Estimates, from a fitted model

compound | ML-estimated highest optical mode frequency [THz]
AlLi2Mn3O8: 20.5
Br8Hg2PtRb2: 7.23
Dy6MnS12Si: 14.1
Ga5Ge3N: 15.4
Li2SbCl3F2: 15.0
FeO7Pm2Sb2: 21.2
VYMoO7: 30.2
NiSi0.96In0.04: 12.1